Estimates for ideal, clean interfaces

We ran surrogate r2SCAN+rVV10 on the bct In (101)/orthorhombic Ca<sub>2</sub>SiO<sub>4</sub> (100) interface (remark: this method failed a lab check: work of separation) and found that its work of separation is 0.68 J/m².
When the rhombohedral Bi<sub>2</sub>Se<sub>3</sub> (0001)/SiO<sub>2</sub> (001) (P4<sub>1</sub>2<sub>1</sub>2) interface is calculated with surrogate r2SCAN+rVV10, the work of separation is 0.49 J/m².
We ran surrogate r2SCAN+rVV10 on the monoclinic BaBiO<sub>3</sub> (10-1)/cubic PbSe (110) interface and found that its work of separation is 0.83 J/m².
We ran surrogate r2SCAN+rVV10 on P63/mmc Mg(10-10) on Pnma BaI2(100) (remark: this method failed a lab check: work of separation) and found that its work of separation is 0.32 J/m².
We ran surrogate r2SCAN+rVV10 on the orthorhombic CaH<sub>2</sub> (100)/tetragonal Zr<sub>3</sub>GeO<sub>8</sub> (001) interface and found that its work of separation is 2.03 J/m².
When the corundum-type Cr<sub>2</sub>O<sub>3</sub> (01-12)/orthorhombic Li<sub>2</sub>PdO<sub>2</sub> (011) interface is calculated with surrogate r2SCAN+rVV10, the work of separation is 1.24 J/m².
We ran surrogate r2SCAN+rVV10 on the SiC (110) (F-43m)/tetragonal Ca<sub>4</sub>As<sub>2</sub>O (001) interface and found that its work of separation is 1.84 J/m².
When I4/mcm Hf2Ge(211) on P63mc BeO(11-20) is calculated with surrogate r2SCAN+rVV10 (remark: this method failed a lab check: work of separation), the work of separation is 0.78 J/m².